Surrogate-model predictions

Q: What does ML-HSE06 give for Sn_i [+2] in zinc-blende ZnTe?
A: The diffusion barrier is 1.07 eV.

Q: What does surrogate HSE06 give for substitutional Cd on the Hf site in the first coordination shell of the Se-on-O substitution in zircon-type HfSiO4?
A: The fixed-charge binding energy for Cd_Hf(-2) + Se_O(+1) → Cd_Hf–Se_O(-1) is 1.63 eV.

Q: What does ML-r2SCAN give for diffusing P interstitials with charge -1 in SiC (3C)?
A: The migration barrier is 1.61 eV.

Q: What does estimated HSE06 give for the 0 state of interstitially diffusing Co in GaSb (F-43m) (zinc-blende)?
A: The migration energy is 0.25 eV.

Q: What does ML-estimated HSE06 give for interstitial Ga next to interstitial H in wurtzite GaN?
A: The binding energy of the neutral pair is 2.5 eV.

Q: What does ML-HSE06 give for a complex of the As-on-Zn substitution and Cd occupying one Zn site at nearest-neighbour separation in zinc-blende ZnSe (remark: shallow levels aren't counted)?
A: The transition level below conduction band (0/-1) is 0.68 eV.

Task: estimate the ML-predicted HSE06 result for As on O's site next to interstitial Na in ferroelectric orthorhombic HfO2.
Answer: binding energy (positive if they attract) (As_O(+3) + Na_i(+1) → As_O–Na_i(+4)) -0.17 eV

Task: estimate the ML-predicted HSE06 result for a hydrogen interstitial beside indium on the copper site in Cu2O (Pn-3m).
Answer: stabilization energy of the pair in In_Cu(0) + H_i(0) → In_Cu–H_i(0) 0.42 eV